Neural-network predictions for possibly hypothetical materials:

formula; theory; remark; work of interfacial separation per unit area [J/m2]
Au(001) on Ta2O5(111) (B-type pentoxide structure); ML-r2SCAN+rVV10; this method failed a lab check; 0.62
W(110)/YVO4(100) (zircon structure) interface; ML-r2SCAN+rVV10; this method failed a lab check; 1.44
Cd(0001) on CaF2(111) (fluorite structure); ML-r2SCAN+rVV10; this method failed a lab check; 0.32
Ru(0001)/LaInO3(100) (orthorhombic perovskite structure) interface; ML-r2SCAN+rVV10; this method failed a lab check; 2.05
V(110)/LiCl(001) (rock salt structure) interface; ML-r2SCAN+rVV10; this method failed a lab check; 0.47
Ag(111) on Ta2Si(112) (CuAl2 structure); ML-r2SCAN+rVV10; this method failed a lab check; 2.58
Pd(001) on KCl(110) (rock salt structure); ML-r2SCAN+rVV10; this method failed a lab check; 0.66
La(111) on N-ended TaN(10−12) (tungsten carbide structure); ML-r2SCAN+rVV10; this method failed a lab check; 3.04
Sn(100)/TiO2-terminated BaTiO3(001) (cubic perovskite structure) interface; ML-r2SCAN+rVV10; this method failed a lab check; 0.74
Ir(001)/LaGaO3(120) (orthorhombic perovskite structure) interface; ML-r2SCAN+rVV10; this method failed a lab check; 1.84
Pt(001)/MoB2(10−14) (rhombohedral MoB2 structure) interface; ML-r2SCAN+rVV10; this method failed a lab check; 4.45
Ce(111)/NiGe(210) (MnP structure) interface; ML-r2SCAN+rVV10; this method failed a lab check; 2.97
Al3Sc(111) on PdSi(011) (MnP structure); ML-r2SCAN+rVV10; this method failed a lab check; 2.35
Ni(001)/RuB2(110) (ruthenium diboride structure) interface; ML-r2SCAN+rVV10; this method failed a lab check; 4.60
Zr(0001)/BaSO4(001) (baryte structure) interface; ML-r2SCAN+rVV10; this method failed a lab check; 0.90
Ta(110)/TaN(110) (rock salt structure) interface; ML-r2SCAN+rVV10; this method failed a lab check; 4.59
Mo(110)/CaTiO3(001) (orthorhombic perovskite structure) interface; ML-r2SCAN+rVV10; this method failed a lab check; 1.95
CuZn(110)/In2O3(0001) (corundum structure) interface; ML-r2SCAN+rVV10; this method failed a lab check; 1.35
Pd(111)/GeO2(0001) (quartz structure) interface; ML-r2SCAN+rVV10; this method failed a lab check; 0.49
CoAl(110)/Si2N2O(110) (sinoite structure) interface; ML-r2SCAN+rVV10; this method failed a lab check; 1.95
Ni(111) on N-ended Ti3AlN(111) (antiperovskite structure); ML-r2SCAN+rVV10; this method failed a lab check; 4.18
Ni(001)/TaSi2(10−11) (C40 structure) interface; ML-r2SCAN+rVV10; this method failed a lab check; 4.45
Re(0001) on MoB(112) (α-MoB structure); ML-r2SCAN+rVV10; this method failed a lab check; 5.05
Co(0001) on HfO2(001) (tetragonal zirconia structure); ML-r2SCAN+rVV10; this method failed a lab check; 1.32
AgMg(110)/Pd-terminated PdCoO2(0001) (delafossite structure) interface; ML-r2SCAN+rVV10; this method failed a lab check; 4.10
Li(110) on ZrO2(001) (baddeleyite structure); ML-r2SCAN+rVV10; this method failed a lab check; 1.56
Ru(0001)/Nb2C(01−12) (anti-CdI2 structure) interface; ML-r2SCAN+rVV10; this method failed a lab check; 4.25
Cr(110) on Sc2Si2O7(111) (thortveitite structure); ML-r2SCAN+rVV10; this method failed a lab check; 1.67
Al(001)/MoO2(010) (tugarinovite structure) interface; ML-r2SCAN+rVV10; this method failed a lab check; 2.43
Cu(111)/TiB(101) (FeB structure) interface; ML-r2SCAN+rVV10; this method failed a lab check; 3.45
Mg(0001)/N-terminated TaN(10−12) (tungsten carbide structure) interface; ML-r2SCAN+rVV10; this method failed a lab check; 2.03
Ru(0001)/Bi2O3(010) (bismite structure) interface; ML-r2SCAN+rVV10; this method failed a lab check; 1.21